Compound	Space group	Method	Modulus of rigidity (G) [GPa]
Li₃Hf₆Be₃AsN₁₀	P2₁3	ML-r²SCAN	118
Ca₇CdO₈	P4/mmm	ML-r²SCAN	79
BaCa3Cu2Sn2Po6Te2	Fmmm	ML-r2SCAN+rVV10	21.3
Pd₅Ba₂In	I4/mmm	ML-r²SCAN	26.1
Ag₂RhIr₄Si₂	I4/mmm	ML-r²SCAN	76
AgScH4	P21/c	ML-r²SCAN	28.0
La₂Ag₃ZnIn₄	P4̄m2	ML-r²SCAN	24.2
Ta₈Ti₄AlPd₃	I4/mmm	ML-r²SCAN	55